Machine-learning estimates, not calculations

ML-predicted r2SCAN+rVV10 run on LiPb(10-11) [R-3m]/RbDyO2(0001) [R-3m] interface (remark: this method failed a lab check: work of separation) finished: work of separation (WoS) = 0.38 J/m²
ML-predicted r2SCAN+rVV10 run on In(110) [I4/mmm]/Cu2HgGeS4(110) [I-42m] interface (remark: this method failed a lab check: work of separation) finished: work of separation (WoS) = 1 J/m²
ML-predicted r2SCAN+rVV10 run on Ag(110) [Fm-3m]/HfIr3(111) [Pm-3m] interface finished: work of separation (WoS) = 2.73 J/m²
ML-predicted r2SCAN+rVV10 run on Mo2N(001) [I4_1/amd]/CuFeO2(01-12) [R-3m] interface (remark: this method failed a lab check: work of separation) finished: work of separation (WoS) = 2.45 J/m²
ML-predicted r2SCAN+rVV10 run on Ag(001) on GaN(11−20) (wurtzite structure) (remark: this method failed its lab check) finished: interfacial cleavage energy = 1.24 J/m²
ML-predicted r2SCAN+rVV10 run on Fm-3m NaCl(100) on I4/mmm Sr4P2O(001) finished: work of separation (WoS) = 0.4 J/m²
ML-predicted r2SCAN+rVV10 run on YPt2(111) [Fd-3m]/SiS2(100) [Ibam] interface (remark: this method failed a lab check: work of separation) finished: work of separation (WoS) = 1.81 J/m²
ML-predicted r2SCAN+rVV10 run on MoSi-terminated Mo3Si(001)/Sc(0001) interface (remark: this method has passed no lab check, and failed one on pairs that react) finished: interfacial cleavage energy = 3.59 J/m²
ML-predicted r2SCAN+rVV10 run on Ni3Se2(10-11) [R32]/Co2MnAl(110) [Fm-3m] interface finished: work of separation (WoS) = 2.13 J/m²
ML-predicted r2SCAN+rVV10 run on MgCu2(100) [Fd-3m]/HfZrO4(101) [P-1] [baddeleyite (-101)] interface (remark: this method failed a lab check: work of separation) finished: work of separation (WoS) = 1.47 J/m²
ML-predicted r2SCAN+rVV10 run on NbN(10-10) [P-6m2]/SrZrO3(010) [Pnma] interface (remark: this method failed a lab check: work of separation) finished: work of separation (WoS) = 1.83 J/m²
ML-predicted r2SCAN+rVV10 run on PrCd(111) [Pm-3m]/Pd3Sn(111) [Pm-3m] interface finished: work of separation (WoS) = 2.77 J/m²
ML-predicted r2SCAN+rVV10 run on Fd-3m SrPd2(111) on P3121 GeO2(10-10) (remark: this method failed a lab check: work of separation) finished: work of separation (WoS) = 2.73 J/m²
ML-predicted r2SCAN+rVV10 run on NbRh3(100) [Pm-3m]/As(0001) [R-3m] interface finished: work of separation (WoS) = 2.57 J/m²
ML-predicted r2SCAN+rVV10 run on Lu2Si2O7(110) [C2/m]/TlInS2(0001) [P6_3/mmc] interface finished: work of separation (WoS) = 0.28 J/m²
ML-predicted r2SCAN+rVV10 run on DyH2(110) [Fm-3m]/CaCN2(01-12) [R-3m] interface (remark: this method failed a lab check: work of separation) finished: work of separation (WoS) = 0.93 J/m²